Rough figures, taken from calculations and perturbed at random.

At the approximate r2SCAN level, the ΔE_seg (bulk Si → interface) for H_i at the Si₀.₅Ge₀.₅/Si(001) heterointerface (1.69×10¹⁴ atoms/cm²) (remark: the alloy is an ordered stand-in) is 0.0 eV.
What does approximate r2SCAN give for the 3D migration barrier of Pᵢ diffusion in rhombohedral YOF (singly negative)? 0.85 eV.
The value we adopt for the approximate HSE06 binding energy Eb (> 0 is attractive) for Fermi energy at the conduction band edge of Hf on Al's site next to S on N's site in wurtzite AlN (P63mc) is about 1.0 eV.
Method: approximate r2SCAN; property: energy barrier for migration within the (0 0 1) plane; structure: Naᵢ diffusion in tetragonal SnO (singly positive); value: 0.3 eV.
The approximate r2SCAN number for the solute-vacancy binding energy (positive = attractive) of Ni-vacancy-assisted migration of Ni-site Si in fcc Ni is 0.11 eV.
Within approximate r2SCAN, the energy barrier for migration within the (0 0 1) plane for Pᵢ diffusion in hexagonal BN (singly negative) comes to 0.5 eV.
If approximate r2SCAN+rVV10 with HSE06 band edges is used for Sb2Te3 on GeI2 (remark: this method failed a lab check: barrier for holes), the resulting valence band lineup (GeI₂ measured from Sb₂Te₃) is about -1.14 eV.
